compound & space group & case & theory & remark & result \\
\hline
Ru(0001) on GaPO4(01−12) (berlinite structure) & - & - & ML-r2SCAN+rVV10 & this method failed a lab check & interface separation energy 1.44 J m⁻² \\
interface between crystalline Ta$_3$MoN$_4$ and Al$_2$O$_3$ & - & - & ML-r2SCAN & a learned potential made the glass; this method failed a lab check & gate electrode EWF 5.09 eV \\
AgInSeTe & P-3m1 & - & ML-r2SCAN+rVV10 & - & shear modulus 9.2 GPa \\
In$_{0.375}$Ga$_{0.625}$As$_{0.375}$P$_{0.625}$/In$_x$Al$_{1-x}$P (x = 0.1875) heterostructure on a (001) AlP substrate & - & - & ML-HSE06 + spin-orbit coupling & this method failed a lab check & VBO (first layer relative to the second layer) 0.84 eV \\
AgPbSbO$_3$ & P3m1 & neutral Ag vacancy defect, Ag-rich regime & ML-r2SCAN+rVV10 & - & defect formation enthalpy ΔH$_f$ 0.85 eV \\
radium beryllium oxide Ra$_2$BeO$_3$ & Pnma & evaluated at temperature T = 300 K & ML-r2SCAN & - & k$_L$ (no isotope scattering) 1.51 W m-1 K-1 \\
BaTiO3/Ba0.5Ca0.5Sn0.75Ti0.25O3 on SrTiO3(001) & - & - & an ML model of a dielectric-dependent hybrid + spin-orbit coupling & this method failed a lab check & CBO (second layer relative to the first layer) 1.18 eV \\
ZnZrSe$_2$S & P-3m1 & (10-12) face & ML-RPBE & - & RPBE adsorption energy of C 4.20 eV \\